Neural-network predictions for real and hypothetical materials

## Gd₂O₂BrCl (P4mm, no. 99)
ML-r²SCAN+rVV10 results
μ_0M_s: 0.000 T